Estimated by a model fitted to DFT

{"formula": "In(101) [I4/mmm] on a NbP(101) [I4_1md] substrate", "xc": "estimated r2SCAN+rVV10", "work of separation (WoS) [J m-2]": 2.1}
{"formula": "TaRu(110) [P4/mmm] on a PdGe(111) [Pnma] substrate", "xc": "estimated r2SCAN+rVV10", "work of separation (WoS) [J m-2]": 3.5}
{"formula": "TaIr3(100) [Pm-3m] on a RhSi(100) [P2_13] substrate", "xc": "estimated r2SCAN+rVV10", "work of separation (WoS) [J m-2]": 4.2}
{"formula": "PtSi(101) [Pnma] on a BeO(10-10) [P6_3mc] substrate", "xc": "estimated r2SCAN+rVV10", "remark": "this method failed a lab check: work of separation", "work of separation (WoS) [J m-2]": 0.9}
{"formula": "P-62m Pd2Si(11-21) on R-3m PdCoO2(0001)", "xc": "estimated r2SCAN+rVV10", "work of separation (WoS) [J m-2]": 4.5}
{"formula": "V3Ge(100) [Pm-3n] on a LiC(101) [Immm] substrate", "xc": "estimated r2SCAN+rVV10", "remark": "this method failed a lab check: work of separation", "work of separation (WoS) [J m-2]": 1.7}
{"formula": "AlNbO4(001) [C2/m] on a MgSe(100) [Fm-3m] substrate", "xc": "estimated r2SCAN+rVV10", "work of separation (WoS) [J m-2]": 0.3}
{"formula": "LaZn(110) [Pm-3m] on a MgCl2(0001) [P-3m1] substrate", "xc": "estimated r2SCAN+rVV10", "remark": "this method failed a lab check: work of separation", "work of separation (WoS) [J m-2]": 0.3}
{"formula": "PdGe(111) [Pnma] on a Mn5Ge3(10-10) [P6_3/mcm] substrate", "xc": "estimated r2SCAN+rVV10", "work of separation (WoS) [J m-2]": 2.3}
{"formula": "Sc2O2S(0001) [P6_3/mmc] on a LaSeF(0001) [P6_3/mmc] substrate", "xc": "estimated r2SCAN+rVV10", "work of separation (WoS) [J m-2]": 0.8}
{"formula": "P63/mmc Ru(0001) on I-42m V3S(101)", "xc": "estimated r2SCAN+rVV10", "work of separation (WoS) [J m-2]": 4.4}
{"formula": "FeAl6(100) [Cmcm] on a Pb(100) [Fm-3m] substrate", "xc": "estimated r2SCAN+rVV10", "work of separation (WoS) [J m-2]": 1.2}